Y₂Ni₃Ga₄Al (P4̄m2, tetragonal) was studied in ML-r2SCAN meta-GGA, where its unscreened plasma frequency equals 4.87 eV.
Within ML-r2SCAN meta-GGA, Hf2NiAl8 (R3m) is found to have an unscreened plasma frequency of 3.61 eV.
In₃CuCl₃ (P2₁/m, monoclinic) was studied in ML-r²SCAN+rVV10, where its unscreened plasma frequency equals 2.15 eV.
AgZn6Sn2 (C2/m) was studied in ML-r2SCAN meta-GGA, where its unscreened plasma frequency equals 6.68 eV.
Within ML-r2SCAN meta-GGA, KBaAlZn₂Ag (P2/c, monoclinic) is found to have an unscreened plasma frequency of 3.00 eV.
LaSn₄ (Imma, orthorhombic) was studied in ML-r2SCAN meta-GGA, where its unscreened plasma frequency equals 4.57 eV.
Hf₄Zn₆Cd₃Bi₃ (P4/mmm, tetragonal) was studied in ML-r2SCAN meta-GGA, where its unscreened plasma frequency equals 4.22 eV.
HoMnNi₂ (P4/nmm, tetragonal) was studied in ML-r2SCAN meta-GGA, where its unscreened plasma frequency equals 3.25 eV.
Within ML-r2SCAN meta-GGA, Hf₂Ti₂N₃ (R3̄m, rhombohedral) is found to have a plasma energy ħω_p (r2SCAN) of 3.95 eV.
Y₂AlCu₃Ni₁₁ (R3̄, rhombohedral) was studied in ML-r2SCAN meta-GGA, where its unscreened plasma frequency equals 2.78 eV.
Within ML-r2SCAN meta-GGA, Pd₉Au₂Sn (P4/mmm, tetragonal) is found to have an unscreened plasma frequency of 4.31 eV.
Mo3Ge2Si4 (I4/mmm) was studied in ML-r2SCAN meta-GGA, where its unscreened plasma frequency equals 2.49 eV.
Within ML-r2SCAN meta-GGA, BaMn₃As₃ (P6₃/m, hexagonal) is found to have an unscreened plasma frequency of 1.37 eV.
Within ML-r2SCAN meta-GGA, Tl₂Bi (P3̄m1, trigonal) is found to have an unscreened plasma frequency of 6.74 eV.
Within ML-r2SCAN meta-GGA, Sc12Sb2RhN8 (P1) is found to have a plasma energy ħω_p (r2SCAN) of 1.90 eV.
Within ML-r2SCAN meta-GGA, Mo₂ZrPd (Pmmm, orthorhombic) is found to have an unscreened plasma frequency of 5.17 eV.
BaZrSc₁₇Pd₄Rh₃ (C222, orthorhombic) was studied in ML-r2SCAN meta-GGA, where its unscreened plasma frequency equals 1.67 eV.
Within ML-r²SCAN, from the Fermi surface, Sc₂CoZn (P4/mmm, tetragonal) is found to have an average plasma frequency of 4.30 eV.
Within ML-r2SCAN meta-GGA, Gd2ReB2 (Pnma) is found to have an unscreened plasma frequency of 2.31 eV.
BaNi₂P₂ (C2/c, monoclinic) was studied in ML-r2SCAN meta-GGA, where its unscreened plasma frequency equals 3.06 eV.
Within ML-r2SCAN meta-GGA, Hf₃TaWReB₄ (Pm, monoclinic) is found to have an unscreened plasma frequency of 3.53 eV.
BaCd3Ag (P21/m) was studied in ML-r2SCAN meta-GGA, where its unscreened plasma frequency equals 3.77 eV.
Within ML-r2SCAN meta-GGA, La₂Pd₄Sn₃Bi (P4̄m2, tetragonal) is found to have an unscreened plasma frequency of 4.27 eV.
LaMg₃Ga₂ (P3̄m1, trigonal) was studied in ML-r2SCAN meta-GGA, where its unscreened plasma frequency equals 3.33 eV.
Ca2Pd3YGe4 (P-4m2) was studied in ML-r2SCAN meta-GGA, where its unscreened plasma frequency equals 4.22 eV.
SrScMg₄ (F4̄3m, cubic) was studied in ML-r2SCAN meta-GGA, where its unscreened plasma frequency equals 3.75 eV.
Fe₇Au₈ (P2/m, monoclinic) was studied in ML-r2SCAN meta-GGA, where its unscreened plasma frequency equals 5.28 eV.
Within ML-r2SCAN meta-GGA, Y2SiPtAl4 (F-43m) is found to have an unscreened plasma frequency of 2.64 eV.
SrRh₃Sn₂ (P6mm, hexagonal) was studied in ML-r2SCAN meta-GGA, where its unscreened plasma frequency equals 4.64 eV.
Within ML-r2SCAN meta-GGA, Rh₂AlB₂ (Cmmm, orthorhombic) is found to have an unscreened plasma frequency of 5.08 eV.
Ti2IrCo5 (Pbam) was studied in ML-r2SCAN meta-GGA, where its unscreened plasma frequency equals 3.42 eV.
YMgAlGe2 (P3m1) was studied in ML-r2SCAN meta-GGA, where its unscreened plasma frequency equals 1.54 eV.